Surrogate-model predictions

crystal & theory & remark & result \\
\hline
Tc (10$\bar{1}$0) covered by Nb$_{3}$Se$_{4}$ (11$\bar{2}$0) & ML-estimated r²SCAN+rVV10 & - & work of interfacial separation 2 J/m² \\
LaNi$_{2}$ (110) covered by Au (110) & ML-estimated r²SCAN+rVV10 & - & work of interfacial separation 3.3 J/m² \\
Na (110) covered by WP$_{2}$ (010) & ML-estimated r²SCAN+rVV10 & - & work of interfacial separation 1.4 J/m² \\
Ba$_{2}$CaWO$_{6}$ (110) covered by TiAlN$_{2}$ (110) [rock salt (100)] & ML-estimated r²SCAN+rVV10 & this method failed a lab check: work of separation & work of interfacial separation 2.8 J/m² \\
Ti$_{2}$AlN (0001) covered by TaB (001) & ML-estimated r²SCAN+rVV10 & - & work of interfacial separation 4.7 J/m² \\
P63/mmc Ti(0001) on Pm-3m TiRu(100) & ML-estimated r²SCAN+rVV10 & - & work of interfacial separation 5.9 J/m² \\
TcP$_{3}$ (100) covered by ScAlN$_{2}$ (100) [wurtzite (11-20)] & ML-estimated r²SCAN+rVV10 & - & work of interfacial separation 2 J/m² \\
AlAsO$_{4}$ (10$\bar{1}$2) covered by CoGa (110) & ML-estimated r²SCAN+rVV10 & this method failed a lab check: work of separation & work of interfacial separation 1.9 J/m² \\
Nb$_{2}$Se$_{3}$ (10$\bar{1}$) covered by PrH$_{2}$ (110) & ML-estimated r²SCAN+rVV10 & - & work of interfacial separation 1.3 J/m² \\
F-43m ZnSe(110) on C2/m Ca3V2O8(201) & ML-estimated r²SCAN+rVV10 & - & work of interfacial separation 0.6 J/m² \\
Ta (110) covered by Hf$_{5}$Al$_{3}$N (10$\bar{1}$1) & ML-estimated r²SCAN+rVV10 & - & work of interfacial separation 3.7 J/m² \\
Pb (001)/N-terminated ε-Fe2N-type Ta$_{2}$N (11$\bar{2}$1) stack & ML-estimated r²SCAN+rVV10 & this method has passed no lab check, and failed one on pairs that react & work of separation (WoS) 1 J/m² \\
HfSi (001) covered by Nb$_{3}$B$_{4}$ (001) & ML-estimated r²SCAN+rVV10 & - & work of interfacial separation 3.7 J/m² \\
RuB$_{2}$ (110) covered by HfSi$_{2}$ (010) & ML-estimated r²SCAN+rVV10 & - & work of interfacial separation 3.3 J/m² \\
P63/mmc Hf(0001) on I4/mcm V5Si3(110) & ML-estimated r²SCAN+rVV10 & - & work of interfacial separation 4.3 J/m² \\
CuZn(110) on Ca-ended CaTiO3(010) (orthorhombic perovskite structure) & ML-estimated r²SCAN+rVV10 & this method failed a lab check: a work of adhesion's change between two substrates & work of separation (WoS) 0.9 J/m² \\
hexagonal AlN(10-10) on a cubic K₂PtCl₆(100) substrate & ML-estimated r²SCAN+rVV10 & - & work of interfacial separation 0.6 J/m² \\
In (101) covered by PtCoO$_{2}$ (01$\bar{1}$2) & ML-estimated r²SCAN+rVV10 & - & work of interfacial separation 1.7 J/m² \\
AgLaOS (102) covered by In$_{4}$Se$_{3}$ (010) & ML-estimated r²SCAN+rVV10 & - & work of interfacial separation 0.5 J/m² \\
Pt (111) covered by Nb$_{3}$Au (100) & ML-estimated r²SCAN+rVV10 & - & work of interfacial separation 5.1 J/m² \\
Cmcm BaPd(010) on Pm-3m LaPd3(100) & ML-estimated r²SCAN+rVV10 & - & work of interfacial separation 1.8 J/m² \\
BaBr$_{2}$ (001) covered by Ta$_{2}$Ni (110) & ML-estimated r²SCAN+rVV10 & this method failed a lab check: work of separation & work of interfacial separation 1.2 J/m² \\
Ce(001) on CaWO4(112) (scheelite structure) & ML-estimated r²SCAN+rVV10 & this method failed a lab check: a work of adhesion's change between two substrates & work of separation (WoS) 1.5 J/m² \\
YIr$_{2}$ (100) covered by YPt$_{2}$ (100) & ML-estimated r²SCAN+rVV10 & - & work of interfacial separation 5 J/m² \\
Cu$_{3}$Al (001) covered by Fe (110) & ML-estimated r²SCAN+rVV10 & - & work of interfacial separation 3.4 J/m² \\
LaGa$_{2}$ (10$\bar{1}$2) covered by TbHg (110) & ML-estimated r²SCAN+rVV10 & - & work of interfacial separation 1.9 J/m² \\
TaSb$_{2}$ (10$\bar{1}$) covered by Nb$_{2}$Se$_{3}$ (10$\bar{1}$) & ML-estimated r²SCAN+rVV10 & - & work of interfacial separation 0.4 J/m² \\
Fm-3m YB12(111) on Cmce Ba5Sb4(201) & ML-estimated r²SCAN+rVV10 & this method failed a lab check: work of separation & work of interfacial separation 1.7 J/m² \\
K$_{2}$SO$_{4}$ (100) covered by Cd (0001) & ML-estimated r²SCAN+rVV10 & this method failed a lab check: work of separation & work of interfacial separation 0.3 J/m² \\
Bi$_{12}$GeO$_{20}$ (110) covered by Sc$_{2}$O$_{3}$ (110) & ML-estimated r²SCAN+rVV10 & - & work of interfacial separation 1.3 J/m² \\
CaIn$_{2}$P$_{2}$ (10$\bar{1}$0) covered by MnSb (10$\bar{1}$0) & ML-estimated r²SCAN+rVV10 & this method failed a lab check: work of separation & work of interfacial separation 0.9 J/m² \\
Hf$_{3}$Si$_{2}$ (100) covered by PdSi (011) & ML-estimated r²SCAN+rVV10 & - & work of interfacial separation 3.4 J/m² \\